Note: every value here is a machine-learned estimate of the named method's result; none was calculated or measured. Some random noise has been added.

The impurity-modified work of separation obtained with ML-predicted r2SCAN for Ag(111) bonded to Ta2O5(100) (B-type pentoxide structure) with 4.7 atoms/nm² of O in between (remark: not checked against measurements) is about 0.9 J/m2.
Within the ML-predicted r2SCAN approximation, the relaxed separation energy per unit area for a layer of Sc(0001) on a substrate of CrB-type VB(101) with S at 10.4 atoms per nm² sandwiched between them (remark: not checked against measurements) takes the value 1.24 J/m².
Based on ML-predicted r2SCAN, the minimum segregation energy (interface minus semiconductor interior, at the most favourable site) for a single Ga atom replacing Si where TiB meets Si(001) (remark: an idealized interface) is estimated at -1.1 eV.
Property: total neutral-cluster binding energy; system: a single GaSi3V defect in Ge; ML-predicted HSE06 value: 0.88 eV.
